Estimates, from a fitted model

# ML-estimated band gap [electron-volts]; ML-estimated incompressibility [gigapascals]; ML-estimated formation enthalpy [eV/atom]; ML-estimated static permittivity
ZrSeO 2.30, 120, -2.7, 18.5
EuAg2GeSe4 1.76, 40, -0.79, 12.8
Pb0.93Ba0.07SnO3 3.11, 140, -1.7, 48.4
Ca2OTe 3.45, 58, -2.5, 12.6
Ca6Gd2S21Sm3Ta3 1.55, 73, -2.0, 23.0
Cd2VN3 1.76, 130, -0.28, 16.4
V0.76As1.24O5 2.52, 55, -1.7, 11.8
Cs2Zn5Sb3.6Bi0.4 0.41, 30, -0.33, 17.1
NaAlClI3 4.69, 10, -1.3, 5.2
K2BaSnS4 3.30, 24, -1.5, 9.6
Zn(NH3)2I2 4.17, 15, -0.50, 5.8
Rb2.96Cs0.04Cr2I9 1.36, 12, -1.0, 7.8
AgSmCdSe3 1.70, 52, -1.1, 14.8
Zn5.53GaSn0.47O8 3.03, 150, -1.9, 9.4
Er2S2O 3.15, 100, -3.0, 16.1
Ba0.75Sr0.25P8 1.51, 31, -0.39, 13.5
Cs5Pd2I12Br 1.08, 12, -1.0, 8.4
Sr3Ag20GeTe15 0.68, 43, -0.39, 16.9
KMgBr3 6.22, 21, -1.9, 8.0
Cu0.8474Ag0.0446Ga5.503Se7.605 1.88, 47, -0.73, 10.4
Rb2CdGe2S6 2.86, 22, -0.9, 8.3
GaSb2H15C5O4 3.51, 11, -0.39, 5.0
Ga0.42In1.58Se3 1.98, 35, -0.68, 11.8
Be2ZnCr3N5 2.07, 220, -0.80, 15.0